A fitted model's guesses for materials that may not exist.

With ML-r2SCAN, we obtain for Ag and Sr on each other's sites in SrAgP3O9 (space group P212121) (charge: 0) a total energy change on exchanging the positions of two nearby atoms of 0.94 eV.
With ML-r2SCAN with HSE06's shift, we obtain for amorphous Te72Al20Se8 (remark: a learned potential made the glass; this method failed a lab check) a predicted band gap energy by the Tauc method of 0.74 eV.
Calculations on the interface of In0.375Al0.625As0.5P0.5 with Al0.1875Ga0.8125As0.9375Sb0.0625 on GaAs(001) with ML-HSE06 + SOC (remark: this method failed a lab check) yield an Ev(first layer) - Ev(second layer) of -0.52 eV.
Calculations on Lu and Pd on each other's sites in CaLuPd4Pt18 (space group P-6m2) (charge: 0) with ML-r2SCAN yield a total energy change on exchanging the positions of two nearby atoms of 1.00 eV.